Estimated by a model fitted to DFT

When the C_In-Li_In pair in bixbyite In2O3 is calculated with surrogate HSE06 (remark: shallow levels aren't counted), the 0/-1 level, VBM-referenced is 1.34 eV.
When a complex of magnesium in place of one carbon atom and a Pt_Si substitution in 4H-SiC is calculated with ML-estimated HSE06 (remark: shallow levels aren't counted), the transition level above valence band (+2/+1) is 0.48 eV.
When the Li_i defect in the first coordination shell of the Ti_Hf substitutional defect in Hf0.5Zr0.5O2 in hafnia's polar orthorhombic form, with Hf and Zr in alternate (001) planes is calculated with estimated HSE06 (remark: shallow levels aren't counted), the transition level above valence band (+2/+1) is 0.48 eV.
We ran ML-estimated hybrid DFT (HSE06) on vanadium (V, which isn't a vacancy) on C's site next to interstitial O in C [Fd-3m] (remark: shallow levels aren't counted) and found that its transition level above valence band (0/-1) is 2.94 eV.
We ran ML-predicted HSE06 on the P_Ga-Li_i pair in wurtzite GaN [P63mc] (remark: shallow levels aren't counted) and found that its +3/+1 ionization level above the VBM is 2.27 eV.
When an interstitial H atom paired with an interstitial vanadium atom in zinc-blende ZnS [F-43m, no. 216] is calculated with ML-predicted HSE06 (remark: shallow levels aren't counted), the ε(+/0) − E_v is 1.82 eV.
We ran ML-HSE06 on a complex of vanadium in an interstitial position and Cl in an interstitial position in α-BeO (remark: shallow levels aren't counted) and found that its (+1/0) CTL above the VBM is 5.52 eV.
When a complex of an interstitial vanadium atom and C substituting for O in m-HfO2 is calculated with estimated hybrid DFT (HSE06) (remark: shallow levels aren't counted), the ε(3+/+) − E_v is 2.26 eV.
When Ta replacing a Zn atom paired with the O vacancy in wurtzite ZnO is calculated with estimated HSE06 (remark: shallow levels aren't counted), the transition level above valence band (+5/+3) is 0.46 eV.
We ran ML-HSE06 on nitrogen replacing an oxygen atom next to a cobalt interstitial in alpha-Al2O3 (remark: shallow levels aren't counted) and found that its transition level for +2/+1 relative to the VBM is 2.16 eV.
We ran ML-HSE06 on a single F interstitial directly beside the O_i defect in monoclinic ZrO2 (remark: shallow levels aren't counted) and found that its +1/-1 thermodynamic level (from VBM) is 1.48 eV.
We ran ML-estimated HSE06 on Ga on Ge's site next to interstitial F in argutite (GeO2) (remark: shallow levels aren't counted) and found that its transition level above valence band (+1/0) is 0.08 eV.
We ran ML-predicted HSE06 on an extra, interstitial fluorine atom beside carbon substituting for boron in bulk hexagonal BN (remark: shallow levels aren't counted) and found that its (0/-1) level measured from the valence band maximum is 5.13 eV.
We ran surrogate HSE06 on K on B's site next to N on As's site in zinc-blende BAs (remark: shallow levels aren't counted) and found that its thermodynamic -1/-2 level above the valence band is 1.32 eV.
When O at a site normally held by Si next to one Be atom in an interstitial position in alpha-quartz SiO2 is calculated with ML-HSE06 (remark: shallow levels aren't counted), the transition level above valence band (0/-1) is 5.55 eV.
We ran ML-HSE06 on substitutional hafnium on the calcium sublattice next to magnesium replacing a calcium atom in fluorite CaF2 (remark: shallow levels aren't counted) and found that its energy of the +2/+1 transition above the valence band top is 7.32 eV.